Estimates, from a fitted model

ML-estimated bandgap [eV]
CBr₃.₇₅F₀.₂₅, 3.86
CaBi2Te4 [R-3m], 0.36
Ba0.08Mg1.92Si, 0.77
Na₀.₄Rb₁.₆Sn₂Hg₃S₈, 2.46
YbLiS₂ [R-3m], 2.71
Cd0.67Zn0.33O, 2.68
Zr₀.₉Ti₀.₁S₃, 1.81
CrSrSe₄, 1.02
Cs₃Bi₁.₄₇Sb₀.₅₃Br₉ [P-3m1], 2.48
Mg0.92Zn0.08O, 7.02
Mn0.7Pd0.3S2, 1.14
ZnCu₁.₁₁Cd₁.₈₉Se₂Cl₄, 2.42
FeAg2SnSe4, 1.02
AgFeGe₃S₈, 1.87
LiSiB0.98Sb0.02O4, 7.57
Ti₀.₇₃Sn₀.₂₇O₂, 3.22
YbO₁₂, 2.42
Cs₁.₉Rb₀.₁SnP₂Se₆, 2.07
AgBi₃Te₅, 0.15
Ho0.03Sm0.97OBr, 4.82
SnS₀.₉₆Se₀.₀₄, 1.10
Yb₂Ba₃Sb₄O₁₆, 3.41
Cu₂AsO₄F, 2.82
Zr₂N₂O, 2.89